Approximate values: calculated results with some random noise added.

The highest transition state energy for dopant hopping that approximate DFT (r2SCAN) assigns to Zr-vacancy-assisted migration of Zr-site Ta in rocksalt zirconium nitride is 4.1 eV.
For Zn-vacancy-assisted migration of Zn-site Al in zincblende zinc sulphide (-1 charge state), the highest transition state energy for dopant hopping at the approximate hybrid DFT (HSE06) level of theory is about 1.2 eV.
We consider Re migration by the vacancy mechanism in Au (Fm-3m, fcc, on Au's site, paired with a vacancy of Au), for which the approximate DFT (r2SCAN) highest transition state energy for dopant hopping is 1.0 eV.
The value we adopt for the approximate DFT (r2SCAN) highest transition state energy for dopant hopping of Si-vacancy-assisted migration of Si-site Se in 3C-silicon carbide (+1 charge state, unpaired electrons: 1) is about 5.2 eV.
The approximate hybrid DFT (HSE06) number for the highest transition state energy for dopant hopping of O-vacancy-assisted migration of O-site Cl in θ-aluminum oxide (+1 charge state) (remark: At the highest saddle the closed shell isn't the lowest electronic state) is about 3.77 eV.
Checked the approximate DFT (r2SCAN) highest transition state energy for dopant hopping for Ag-vacancy-assisted migration of Ag-site Pt in fcc silver and got about 0.82 eV.
Approximate hybrid DFT (HSE06) highest transition state energy for dopant hopping for Cl migration by the vacancy mechanism in Ga2O3 (C2/m, β-phase, on O's site, paired with a vacancy of O, charge +3) (remark: The guest and the vacancy have formal charges of one sign, so they may repel, and be kept together only by the definition): 1.3 eV.
As for B-vacancy-assisted migration of B-site In in zincblende boron nitride (-3 charge state), the highest transition state energy for dopant hopping with approximate hybrid DFT (HSE06) comes out at 0.2 eV.
